Estimates for ideal, clean interfaces

formula  method  remark  ideal work of separation (W_sep) [J/m^2]
Ti6Ge5(010) grown on monoclinic bismuth vanadate (010)  ML-estimated r2SCAN+rVV10  this method failed a lab check: work of separation  1.7
copper(111) grown on KNdTe2(10-11)  ML-estimated r2SCAN+rVV10  this method failed a lab check: work of separation  0.8